| crystal | theory | remark | work of separation [J/m²] |
|---|---|---|---|
| ZrNbS4 homobilayer | ML-r2SCAN+rVV10 | this method failed a lab check | 0.328 |
| bilayer BGeSe3 | ML-r2SCAN+rVV10 | this method failed a lab check | 0.269 |
| BaNb2F12 homobilayer | ML-r2SCAN+rVV10 | this method failed a lab check | 0.293 |
| MnBr2 homobilayer | ML-r2SCAN+rVV10 | this method failed a lab check | 0.195 |
| bilayer MnSe2 | ML-r2SCAN+rVV10 | this method failed a lab check | 0.316 |
| LuOBr homobilayer | ML-r2SCAN+rVV10 | this method failed a lab check | 0.272 |
| bilayer Ti3S2 | ML-r2SCAN+rVV10 | this method failed a lab check | 0.460 |
| RhPdS4 homobilayer | ML-r2SCAN+rVV10 | this method failed a lab check | 0.642 |
| bilayer TiO2Cl2 | ML-r2SCAN+rVV10 | this method failed a lab check | 0.205 |
| Re3Te4Cl homobilayer | ML-r2SCAN+rVV10 | this method failed a lab check | 0.341 |
| ZrTe5 homobilayer | ML-r2SCAN+rVV10 | this method failed a lab check | 0.270 |
| TiSiTe homobilayer | ML-r2SCAN+rVV10 | this method failed a lab check | 0.459 |
| CdSe homobilayer | ML-r2SCAN+rVV10 | this method failed a lab check | 0.290 |
| MnBr2 homobilayer (parent space group 164) | ML-r2SCAN+rVV10 | this method failed a lab check | 0.195 |
| CrAg2Se4 homobilayer | ML-r2SCAN+rVV10 | this method failed a lab check | 0.347 |
| bilayer Sb2Se3 | ML-r2SCAN+rVV10 | this method failed a lab check | 0.302 |
| ZnI2 homobilayer (parent space group 166) | ML-r2SCAN+rVV10 | this method failed a lab check | 0.189 |
| BiS2O5(OH) homobilayer | ML-r2SCAN+rVV10 | this method failed a lab check | 0.319 |
| ZrSeS homobilayer | ML-r2SCAN+rVV10 | this method failed a lab check | 0.278 |
| bilayer MoOI | ML-r2SCAN+rVV10 | this method failed a lab check | 0.278 |
| bilayer Bi2S3 | ML-r2SCAN+rVV10 | this method failed a lab check | 0.271 |
| CaMgP2Se6 homobilayer | ML-r2SCAN+rVV10 | this method failed a lab check | 0.222 |
| Bi2Se3 homobilayer | ML-r2SCAN+rVV10 | this method failed a lab check | 0.287 |
| BiLaS3 homobilayer | ML-r2SCAN+rVV10 | this method failed a lab check | 0.339 |